Surrogate-model predictions

Crystal, Functional, Remark, Interface separation energy [J m⁻²]
CoB (210) (Pnma) on Ce2N2Se (01-11) (P-3m1), surrogate r²SCAN+rVV10, this method failed a lab check: work of separation, 1.94
SrBi2Ta2O9 (100) (Cmc21) on Li2Te (111) (Fm-3m), surrogate r²SCAN+rVV10, -, 0.87